# Approximate values from a learned model for possibly hypothetical materials (not simulated directly)

## YOF (space group P42/m)
ML-DFT-r2SCAN results
electronic permittivity by r2SCAN: 3.2

## orthorhombic rubidium ozonide (space group Imm2)
ML-HSE06, on the structure from r2SCAN+U results
electronic permittivity: 2.2

## Be2NbN3 (space group Cmme)
ML-DFT-r2SCAN results
electronic permittivity by r2SCAN: 6.7

## tetragonal NdGa2O4At (space group P4/mmm)
ML-DFT-r2SCAN results
electronic permittivity by r2SCAN: 5.3

## trigonal Li14V2O3N6 (space group P-3)
ML-DFT-r2SCAN results
electronic permittivity: 4.1

## CaCu3In2Ta2O12 (space group Pn-3)
ML-r2SCAN+U and HSE06 results
electronic permittivity: 4.6

## tetragonal lanthanum oxytelluride (space group I4/mmm)
ML-DFT-r2SCAN results
electronic permittivity by r2SCAN: 6.1

## CuGaZrSe3 (space group Cmcm)
ML-DFT-r2SCAN results
electronic permittivity: 14

## monoclinic YScFeNi3O7 (space group C2/c)
ML-HSE06, on the structure from r2SCAN+U results
electronic permittivity: 4.5

## triclinic C12H17Cl2NO4 (space group P-1)
ML-DFT-HSE06 results
electronic permittivity: 2.6

## monoclinic Rb4BeS3 (space group Cc)
ML-DFT-r2SCAN results
electronic permittivity by r2SCAN: 3.2

## monoclinic La3PSe3 (space group P21/m)
ML-DFT-r2SCAN results
electronic permittivity by r2SCAN: 8

## triclinic WS4 (space group P1)
ML-DFT-r2SCAN results
electronic permittivity by r2SCAN: 6.8

## tetragonal CH3EuO7S (space group P41)
ML-DFT-HSE06 results
electronic permittivity: 2.9

## triclinic Ga8SnGe7O28 (space group P1)
ML-DFT-r2SCAN results
electronic permittivity by r2SCAN: 3.4

## tetragonal double perovskite barium yttrium tantalate
ML-DFT-r2SCAN results
electronic permittivity by r2SCAN: 4.3

## rhombohedral PbTa2V2O11 (space group R-3m)
ML-r2SCAN and HSE06 results
electronic permittivity: 4.3

## monoclinic PtScF7 (space group P21/c)
ML-DFT-r2SCAN results
electronic permittivity: 2.8

## Sr5MnCrF14 (space group P23)
ML-DFT-HSE06 results
electronic permittivity: 2.3

## monoclinic Zr4Po2Se10S (space group C2)
ML-r2SCAN and r2SCAN+rVV10 results
electronic permittivity: 11

## monoclinic FeCrV2O8 (space group C2/m)
ML-DFT-HSE06 results
electronic permittivity: 4.7

## triclinic K4Al8Ag6Bi12O35 (space group P-1)
ML-DFT-r2SCAN results
electronic permittivity: 4.2

## orthorhombic Ca2HfTa2Ga2O12 (space group Fdd2)
ML-DFT-r2SCAN results
electronic permittivity: 4.1

## AgHgRhF6 (space group P-31c)
ML-DFT-r2SCAN results
electronic permittivity by r2SCAN: 3.5

## CaV2O6 (space group C222)
ML-DFT-r2SCAN results
electronic permittivity by r2SCAN: 3.7

## tetragonal ordered Ba0.8Ca0.2O (space group I4/m)
ML-DFT-HSE06 results
electronic permittivity: 3.7

## monoclinic Ba4Mg4Sn2Ge3O18 (space group C2/m)
ML-DFT-r2SCAN results
electronic permittivity by r2SCAN: 3.3

## monoclinic RbCrTe3Cl (space group P21/c)
ML-DFT-r2SCAN results
electronic permittivity: 8

## orthorhombic CsMnFeF6 (space group Imma)
ML-DFT-HSE06 results
electronic permittivity: 2.5

## triclinic YCuF5 (space group P-1)
ML-DFT-r2SCAN results
electronic permittivity: 2.4

## rhombohedral LaPa7O19 (space group R3m)
ML-DFT-r2SCAN results
electronic permittivity by r2SCAN: 5.4

## tetragonal Cu2RuO5 (space group P4mm)
ML-DFT-HSE06 results
electronic permittivity: 3.5